Surrogate-model predictions

compound; space group; system; functional; remark; result
bixbyite Sc2O3; -; N interstitial defect complexed with Zr on the Sc site (N_i–Zr_Sc); estimated DFT-HSE06; shallow levels aren't counted; charge-state transition level (+3/+2) referenced to the VBM 1.54 eV
Si; -; N interstitial defect complexed with substitutional Mg (N_i–Mg_Si); ML-predicted DFT-HSE06; shallow levels aren't counted; charge-state transition level (+1/0) referenced to the VBM 0.42 eV
α-quartz SiO2; P3221; As on O's site next to I on O's site; surrogate DFT-HSE06; shallow levels aren't counted; charge-state transition level (+4/+3) referenced to the VBM 0.06 eV
bixbyite In2O3; Ia-3; Ti on In's site next to W on In's site; ML-estimated DFT-HSE06; shallow levels aren't counted; charge-state transition level (+4/+3) referenced to the VBM 2.37 eV
AlN; -; Cl interstitial defect complexed with O on the N site (Cl_i–O_N); estimated DFT-HSE06; -; complex binding energy for O_N^{+1} + Cl_i^{0} → (O_N–Cl_i)^{+1} (energy cost of separating the pair) 0.6 eV
ZnO; -; C interstitial defect complexed with Al on the Zn site (C_i–Al_Zn); ML-DFT-HSE06; -; complex binding energy for Fermi level at the conduction band minimum (energy cost of separating the pair) 0.07 eV
InGaZnO4; P2/m; F on O's site next to S on O's site, an ordered alloy; ML-predicted DFT-HSE06; shallow levels aren't counted; charge-state transition level (+5/+3) referenced to the VBM 0.23 eV
GaN; -; Ge on the Ga site complexed with Ca on the Ga site (Ge_Ga–Ca_Ga); ML-estimated DFT-HSE06; shallow levels aren't counted; charge-state transition level (+1/0) referenced to the VBM 0.18 eV
monoclinic HfO2; P21/c; F on O's site next to Re on Hf's site; ML-estimated DFT-HSE06; shallow levels aren't counted; charge-state transition level (+2/+1) referenced to the VBM 3.37 eV
C; Fd-3m, #227; C self-interstitial complexed with substitutional Te (C_i–Te_C); ML-estimated DFT-HSE06; -; complex binding energy for Fermi level at the conduction band minimum (energy cost of separating the pair) 4.72 eV
AlAs; F-43m; Ga migration by the interstitial mechanism, zinc-blende, charge +1; surrogate DFT-r2SCAN; -; migration barrier 1.2 eV
rutile GeO2; P42/mnm, #136; Lu on the Ge site complexed with Lu on the Ge site (Lu_Ge–Lu_Ge); ML-estimated DFT-HSE06; -; complex binding energy for neutral pair from neutral constituents (energy cost of separating the pair) 0.68 eV
zinc blende SiC; -; Ni interstitial defect complexed with O on the Si site (Ni_i–O_Si); ML-estimated DFT-HSE06; shallow levels aren't counted; charge-state transition level (+1/0) referenced to the VBM 1.16 eV
InP; -; Cr interstitial defect complexed with Ag on the In site (Cr_i–Ag_In); ML-estimated DFT-HSE06; -; complex binding energy for Ag_In^{-2} + Cr_i^{+1} → (Ag_In–Cr_i)^{-1} (energy cost of separating the pair) 1.02 eV
zircon-type HfSiO4; -; migration of the P_O–V_O pair, -1 charge state; estimated DFT-HSE06; -; migration barrier 4.13 eV
β-Ga2O3; -; I on the O site complexed with Hf on the Ga site (I_O–Hf_Ga); surrogate DFT-HSE06; shallow levels aren't counted; charge-state transition level (+3/+2) referenced to the VBM 0.37 eV
alpha-BeO; -; Na on the Be site complexed with B on the Be site (Na_Be–B_Be); estimated DFT-HSE06; -; complex binding energy for B_Be^{-1} + Na_Be^{-1} → (B_Be–Na_Be)^{-2} (energy cost of separating the pair) -0.06 eV
ordered zinc blende In0.5Ga0.5As; -; interstitial Sc diffusion, +1 charge state; ML-predicted DFT-r2SCAN; -; migration barrier 0.89 eV
MgO; Fm-3m; Ti on Mg's site next to interstitial Cr; ML-DFT-HSE06; -; complex binding energy for Ti_Mg^{+2} + Cr_i^{+3} → (Ti_Mg–Cr_i)^{+5} (energy cost of separating the pair) -2.27 eV
rhombohedral LiTaO3; -; migration of the N_O–V_O pair, -1 charge state; surrogate DFT-HSE06; -; migration barrier 3.51 eV
sinoite (Si2N2O); -; Be interstitial defect complexed with an O-site vacancy (Be_i–V_O); ML-estimated DFT-HSE06; shallow levels aren't counted; charge-state transition level (+1/0) referenced to the VBM 3.93 eV
garnet Y3Al5O12; -; interstitial W diffusion, +4 charge state; estimated DFT-r2SCAN; -; migration barrier 1.55 eV
HfZrO4; Pc; La on Zr's site next to Mg on Zr's site, an ordered alloy; ML-estimated DFT-HSE06; -; complex binding energy for La_Zr^{-1} + Mg_Zr^{+1} → (La_Zr–Mg_Zr)^{0} (energy cost of separating the pair) 1.21 eV
Ge; -; Mn interstitial defect complexed with substitutional Be (Mn_i–Be_Ge); surrogate DFT-HSE06; -; complex binding energy for neutral pair from neutral constituents (energy cost of separating the pair) 2.34 eV
zinc blende Si0.5Ge0.5; -; Be interstitial defect complexed with a Si-site vacancy (Be_i–V_Si), ordered mixed crystal; ML-predicted DFT-HSE06; -; complex binding energy for V_Si^{-1} + Be_i^{+2} → (V_Si–Be_i)^{+1} (energy cost of separating the pair) 1.87 eV
GaAs; -; Li interstitial defect complexed with Sr on the Ga site (Li_i–Sr_Ga); ML-DFT-HSE06; -; complex binding energy for Sr_Ga^{-1} + Li_i^{+1} → (Sr_Ga–Li_i)^{0} (energy cost of separating the pair) 0.49 eV
C-type Y2O3; -; Sc on the Y site complexed with Cd on the Y site (Sc_Y–Cd_Y); ML-DFT-HSE06; -; complex binding energy for neutral pair from neutral constituents (energy cost of separating the pair) 0.24 eV
GaP; -; interstitial Re diffusion, +1 charge state; surrogate DFT-HSE06; -; migration barrier 1.19 eV
beta-Si3N4; P63/m, #176; Zn on the Si site complexed with Te on the N site (Zn_Si–Te_N); ML-predicted DFT-HSE06; -; complex binding energy for Te_N^{+1} + Zn_Si^{0} → (Te_N–Zn_Si)^{+1} (energy cost of separating the pair) 2.96 eV
ZnSe; -; Zn-site vacancy complexed with Ti on the Zn site (V_Zn–Ti_Zn); estimated DFT-HSE06; shallow levels aren't counted; charge-state transition level (0/-1) under the CBM 0.73 eV
sapphire (Al2O3); -; La on the Al site complexed with As on the Al site (La_Al–As_Al); ML-estimated DFT-HSE06; -; complex binding energy for As_Al^{-2} + La_Al^{0} → (As_Al–La_Al)^{-2} (energy cost of separating the pair) 0.53 eV
alpha-SnO; P4/nmm; Lu on Sn's site next to interstitial O; ML-estimated DFT-HSE06; -; complex binding energy for neutral pair from neutral constituents (energy cost of separating the pair) 0.65 eV